Machine-learning estimates for real and hypothetical materials (not simulated directly).

amorphous Ge11Te5Se84 was studied in ML-r2SCAN with HSE06's shift (remark: a learned potential made the glass; this method failed a lab check), where its estimated Tauc-plot optical bandgap equals 1.46 eV.
amorphous 44HfO2·39SiO2·17TiO2 was studied in ML-r2SCAN with HSE06's shift (remark: a learned potential made the glass; this method failed a lab check), where its estimated Tauc-plot optical bandgap equals 4.44 eV.
amorphous 54HfO2·40.2TiO2·5.8La2O3 was studied in ML-r2SCAN with HSE06's shift (remark: a learned potential made the glass; this method failed a lab check), where its estimated Tauc-plot optical bandgap equals 4.33 eV.
Within ML-r2SCAN with HSE06's shift, amorphous 44.9B2O3·46.4SiO2·8.7SrO (remark: a learned potential made the glass; this method failed a lab check) is found to have an estimated Tauc-plot optical bandgap of 7.56 eV.
glassy Si-Al-O-N (cation ratio Si:Al = 88:12, N/(N+O) = 0.62) was studied in ML-r2SCAN with HSE06's shift (remark: a learned potential made the glass; this method failed a lab check), where its estimated Tauc-plot optical bandgap equals 5.01 eV.
amorphous As66S34 was studied in ML-r2SCAN with HSE06's shift (remark: a learned potential made the glass; this method failed a lab check), where its estimated Tauc-plot optical bandgap equals 1.37 eV.
amorphous Si57Ca43 oxynitride with 47% N was studied in ML-r2SCAN with HSE06's shift (remark: a learned potential made the glass; this method failed a lab check), where its estimated Tauc-plot optical bandgap equals 4.83 eV.
amorphous Zr74La16Sr10 oxide was studied in ML-r2SCAN with HSE06's shift (remark: a learned potential made the glass; this method failed a lab check), where its estimated Tauc-plot optical bandgap equals 5.21 eV.
amorphous Ti7Ge50Te32Se11 was studied in ML-r2SCAN with HSE06's shift (remark: a learned potential made the glass; this method failed a lab check), where its estimated Tauc-plot optical bandgap equals 0.55 eV.
Within ML-r2SCAN with HSE06's shift, amorphous P44In56 (remark: a learned potential made the glass; this method failed a lab check) is found to have an estimated Tauc-plot optical bandgap of 0.92 eV.
Within ML-r2SCAN with HSE06's shift, amorphous 51.8Ta2O5·23.7Al2O3·24.6TiO2 (remark: a learned potential made the glass; this method failed a lab check) is found to have an estimated Tauc-plot optical bandgap of 4.49 eV.
amorphous Hf96Fe4 oxynitride with 8% N was studied in ML-r2SCAN with HSE06's shift (remark: a learned potential made the glass; this method failed a lab check), where its estimated Tauc-plot optical bandgap equals 4.26 eV.
Within ML-r2SCAN with HSE06's shift, amorphous 58SnO2·42WO3 (remark: a learned potential made the glass; this method failed a lab check) is found to have an estimated Tauc-plot optical bandgap of 3.72 eV.
Within ML-r2SCAN with HSE06's shift, amorphous Sb77Se23 (remark: a learned potential made the glass; this method failed a lab check) is found to have an estimated Tauc-plot optical bandgap of 0.29 eV.
Within ML-r2SCAN with HSE06's shift, amorphous Sb47Te38Se15 (remark: a learned potential made the glass; this method failed a lab check) is found to have an estimated Tauc-plot optical bandgap of 0.63 eV.
Within ML-r2SCAN with HSE06's shift, amorphous 64HfO2·32CaO·4SrO (remark: a learned potential made the glass; this method failed a lab check) is found to have an estimated Tauc-plot optical bandgap of 5.56 eV.
Within ML-r2SCAN with HSE06's shift, amorphous 51TeO2·49TiO2 (remark: a learned potential made the glass; this method failed a lab check) is found to have an estimated Tauc-plot optical bandgap of 3.61 eV.
Within ML-r2SCAN with HSE06's shift, amorphous Si52Sb44Al4 oxide (remark: a learned potential made the glass; this method failed a lab check) is found to have an estimated Tauc-plot optical bandgap of 4.04 eV.
amorphous 95.3HfO2·4.7Y2O3 was studied in ML-r2SCAN with HSE06's shift (remark: a learned potential made the glass; this method failed a lab check), where its estimated Tauc-plot optical bandgap equals 5.47 eV.
amorphous Ge32Te45Se23 was studied in ML-r2SCAN with HSE06's shift (remark: a learned potential made the glass; this method failed a lab check), where its estimated Tauc-plot optical bandgap equals 0.73 eV.
Within ML-r2SCAN with HSE06's shift, amorphous 58.4Al2O3·18.6La2O3·23SiO2 (remark: a learned potential made the glass; this method failed a lab check) is found to have an estimated Tauc-plot optical bandgap of 6.33 eV.
Within ML-r2SCAN with HSE06's shift, amorphous 72SiO2·18SrO·10BaO (remark: a learned potential made the glass; this method failed a lab check) is found to have an estimated Tauc-plot optical bandgap of 6.36 eV.
amorphous Ge51Te24S25 was studied in ML-r2SCAN with HSE06's shift (remark: a learned potential made the glass; this method failed a lab check), where its estimated Tauc-plot optical bandgap equals 0.56 eV.
Within ML-r2SCAN with HSE06's shift, amorphous Ti64W26Bi10 oxide (remark: a learned potential made the glass; this method failed a lab check) is found to have an estimated Tauc-plot optical bandgap of 3.89 eV.